Approximate values from a learned model for known or invented materials (not simulated directly)

| Formula | Symmetry | Method | Result |
|---|---|---|---|
| Sr12MgNb2N6O7 | Pbcm | ML-r²SCAN | electronic permittivity by r2SCAN 5.76 |
| SrYCuTe2Se | Cmcm | ML-HSE | electronic permittivity 7.51 |
| PbTlBr3 | P2/m | ML-HSE | electronic permittivity 4.59 |
| ZnPtTeO6 | Cm | ML-HSE | electronic permittivity 4.79 |
| K4Na2AsP2H3O12 | P-1 | ML-HSE | electronic permittivity 2.28 |
| RuGa | P2_13 | ML-HSE | electronic permittivity 18.6 |
| ordered AgSn0.5Ge0.5S2 | Pmn2_1 | ML-r²SCAN | electronic permittivity by r2SCAN 7.76 |
| LiY5Se4S4 | P-1 | ML-r2SCAN and r2SCAN+rVV10 | electronic permittivity 5.85 |
| Rh2(SeO4)3 | R-3 | ML-r²SCAN | electronic permittivity 4.37 |
| BaSb(PO4)2 | P-3 | ML-HSE | electronic permittivity 3.07 |
| Ac2MoWN6 | Cmc21 | ML-r²SCAN | electronic permittivity 7.02 |
| SrYAgSeS2 | Cmcm | ML-r²SCAN | electronic permittivity 5.96 |
| Sr4V2O9 | P-3c1 | ML-r²SCAN | electronic permittivity by r2SCAN 4.29 |
| ordered Cs0.5K0.5F | P4/nmm | ML-r2SCAN and r2SCAN+rVV10 | electronic permittivity 2.14 |
| SrSc3ZnGa3S11 | P1 | ML-HSE | electronic permittivity 5.55 |
| CsK2Ag3Sb2 | R-3m | ML-r²SCAN | electronic permittivity by r2SCAN 7.81 |
| Mg2CaZn2Te5 | C2 | ML-r²SCAN | electronic permittivity by r2SCAN 5.90 |
| SrTbCuTe2Se | Cmcm | ML-HSE | electronic permittivity 7.60 |
| MgHg3TePb3S6 | P6_3/mmc | ML-r²SCAN | electronic permittivity by r2SCAN 9.8 |
| CaYAl3TeN4 | R3m | ML-r²SCAN | electronic permittivity by r2SCAN 5.96 |
| LaY7Pt2Se14 | Pc | ML-HSE | electronic permittivity 8.3 |
| Cu5GaO3S | P-1 | ML-HSE | electronic permittivity 6.33 |
| AgAlGe3O8 | P-1 | ML-r²SCAN | electronic permittivity 3.11 |
| K2(ClO4)Cl | P4/nmm | ML-HSE | electronic permittivity 2.34 |